Machine-learning estimates for known or invented materials (not first-principles results)

We ran ML-r2SCAN on Ga2Sn3Te5 [Fm-3m] and found that its elastic constant C44 is 20.8 GPa.